Machine-learning estimates, not calculations

1. 4H-silicon carbide, C-site vacancy neighboring a vanadium substitutional on C: surrogate HSE E_bind for vanadium_C (q = +1) + V_C (q = +1) -> (vanadium_C-V_C) (q = +2) (positive if bound) 1.16 eV
2. C (Fd-3m), O on C's site next to Se on C's site: ML-HSE E_bind for O_C (q = 0) + Se_C (q = 0) -> (O_C-Se_C) (q = 0) (positive if bound) 5.32 eV
3. zinc blende ZnS (F-43m), Zn-site vacancy neighboring a Ti substitutional on Zn: ML-estimated HSE E_bind for Ti_Zn (q = +1) + V_Zn (q = -2) -> (Ti_Zn-V_Zn) (q = -1) (positive if bound) 1.08 eV
4. theta-alumina, O-site vacancy neighboring a Ca substitutional on Al: surrogate HSE E_bind for neutral pair from neutral constituents (positive if bound) 3.7 eV
5. ordered Hf0.5Zr0.5O2 (Pc), interstitial Li neighboring a F substitutional on O, ordered alloy structure: estimated HSE E_bind for F_O (q = +1) + Li_i (q = +1) -> (F_O-Li_i) (q = +2) (positive if bound) -0.13 eV
6. beta-gallium oxide, Mo substitutional on Ga neighboring an Ag substitutional on Ga: ML-HSE E_bind for Ag_Ga (q = -1) + Mo_Ga (q = +2) -> (Ag_Ga-Mo_Ga) (q = +1) (positive if bound) 1.79 eV
7. antiferrodistortive strontium titanate, Te substitutional on O neighboring a Li substitutional on Sr: ML-predicted HSE E_bind for Li_Sr (q = -1) + Te_O (q = 0) -> (Li_Sr-Te_O) (q = -1) (positive if bound) 0.74 eV
8. monoclinic ZrO2 (P21/c), Mo on Zr's site next to Sc on Zr's site: ML-HSE E_bind for Mo_Zr (q = +2) + Sc_Zr (q = 0) -> (Mo_Zr-Sc_Zr) (q = +2) (positive if bound) 0.18 eV
9. wurtzite beryllium oxide (P63mc), W substitutional on Be neighboring a Ga substitutional on Be: surrogate HSE E_bind for Ga_Be (q = -1) + W_Be (q = -2) -> (Ga_Be-W_Be) (q = -3) (positive if bound) 0.56 eV
10. CuAu-I ordered InGaAs2 (P-4m2), Fe on In's site next to interstitial Cl, an ordered alloy: ML-HSE E_bind for neutral pair from neutral constituents (positive if bound) 1.02 eV
11. hexagonal La2O3 (P-3m1), N on O's site next to Sc on La's site: surrogate HSE E_bind for n-type limit, E_F = E_c (positive if bound) -0.17 eV
12. B4 zinc oxide, interstitial F neighboring an Al substitutional on Zn: ML-predicted HSE E_bind for Al_Zn (q = +1) + F_i (q = -1) -> (Al_Zn-F_i) (q = 0) (positive if bound) 0.76 eV
13. w-aluminum nitride, interstitial vanadium neighboring a C substitutional on Al: ML-predicted HSE E_bind for C_Al (q = -1) + vanadium_i (q = +1) -> (C_Al-vanadium_i) (q = 0) (positive if bound) 4.19 eV
14. o-hafnium oxide (Pca21), Zr substitutional on Hf neighboring a Br substitutional on O: ML-HSE E_bind for Fermi level at the host's own trapped hole's level (positive if bound) 0.02 eV
15. alpha-quartz silica, Re substitutional on Si neighboring a C substitutional on Si: ML-estimated HSE E_bind for C_Si (q = 0) + Re_Si (q = +1) -> (C_Si-Re_Si) (q = +1) (positive if bound) 0.74 eV
16. beta-silicon nitride (P63/m), Zr substitutional on Si neighboring an As substitutional on Si: estimated HSE E_bind for As_Si (q = -1) + Zr_Si (q = -2) -> (As_Si-Zr_Si) (q = -3) (positive if bound) 0.41 eV